Approximate values from a learned model for known or invented materials (not calculations):

Formula  Symmetry  Functional  Result
tetragonal In3OsTi4  P4/mmm  ML-r²SCAN  fractional change in magnetic moment per fractional change in volume 3.00
hexagonal Bi2Si3O9  P63/m  ML-r²SCAN  c-axis hole effective mass 1.09 m₀